Machine-learning estimates for possibly hypothetical materials.

Compound; Space group; System; Method; Remark; Result
SrNi2Si3; Cmcm; -; ML-r2SCAN meta-GGA; -; plasma energy ħω_p 3.11 eV
nickel containing dissolved selenium at 450 kelvin; -; -; ML-r2SCAN meta-GGA; -; Gibbs energy of GB segregation -0.94 eV
Ba2ScBeSb4; I-4m2; -; ML-r2SCAN+rVV10; -; plasma energy ħω_p 3.77 eV
La5Pt4Au; Immm; -; ML-r2SCAN meta-GGA; -; electrical resistivity at 300 K 26.3 uOhm cm
ScAl3As4; Cm; Al on the As site (Al_As); ML-DD-RSH-CAM; further charges may be stable; (0/−) thermodynamic transition level above the valence band edge 1.34 eV
Gd2Zn3Cu; P4/mmm; -; ML-r2SCAN meta-GGA; -; electrical resistivity at 300 K 40.7 uOhm cm
Si0.0625Ge0.9375/InAs0.625P0.375 on Si0.5Ge0.5(001); -; -; ML-HSE06 + SOC; this method failed a lab check; valence band offset ΔEv (positive if lower in InAs0.625P0.375) 0.36 eV
C2H6BiN9OS; P-1; -; ML-HSE06 hybrid DFT; -; estimated electronic band gap 3.70 eV